Estimated by a model fitted to DFT

ML-r2SCAN+rVV10 predicts that NdGaO$_3$(110) [Pnma] covered by SrAg$_5$(0001) [P6/mmm] (remark: this method failed a lab check: work of separation) has a work of separation W$_{sep}$ of 1.18 J/m².
ML-r2SCAN+rVV10 predicts that Fm-3m Cu(100) on Cmcm Ca3VN3(100) (remark: this method failed a lab check: work of separation) has a work of separation W$_{sep}$ of 1.09 J/m².
ML-r2SCAN+rVV10 predicts that P63/mmc Hf(10-11) on C2/m AlNbO4(20-1) (remark: this method failed a lab check: work of separation) has a work of separation W$_{sep}$ of 1.61 J/m².
ML-r2SCAN+rVV10 predicts that Ce(111) on top of OsO$_2$(101) (remark: this method has passed no lab check, and failed one on pairs that react) has a work of separation W$_{sep}$ of 4.9 J/m².
ML-r2SCAN+rVV10 predicts that P63/mmc ZrNi3(0001) on Pnma Ni3B(010) has a work of separation W$_{sep}$ of 4.72 J/m².
ML-r2SCAN+rVV10 gives P63/mmc Ti2AlN(0001) on Fm-3m ThN(111) a work of separation W$_{sep}$ of 3.85 J/m².
ML-r2SCAN+rVV10 gives Ba$_2$ZrS$_4$(001) [I4/mmm] covered by Ta$_2$C(10-10) [P-3m1] (remark: this method failed a lab check: work of separation) a work of separation W$_{sep}$ of 2.24 J/m².
ML-r2SCAN+rVV10 gives CdF$_2$(110) [Fm-3m] covered by Nb$_3$S$_4$(10-10) [P6$_3$/m] (remark: this method failed a lab check: work of separation) a work of separation W$_{sep}$ of 1.58 J/m².
ML-r2SCAN+rVV10 gives NiFe$_2$O$_4$(100) [Imma] [spinel (110)] covered by Sc$_5$Si$_3$(10-10) [P6$_3$/mcm] (remark: this method failed a lab check: work of separation) a work of separation W$_{sep}$ of 3.59 J/m².
ML-r2SCAN+rVV10 predicts that PtAl(111) [P2$_1$3] covered by Ti$_2$N(110) [P4$_2$/mnm] has a work of separation W$_{sep}$ of 4.91 J/m².
ML-r2SCAN+rVV10 predicts that TiAl(110) [P4/mmm] covered by Ir(100) [Fm-3m] has a work of separation W$_{sep}$ of 5.81 J/m².
ML-r2SCAN+rVV10 predicts that C2/m Ni3Sn4(100) on Fm-3m Rh(100) has a work of separation W$_{sep}$ of 3.56 J/m².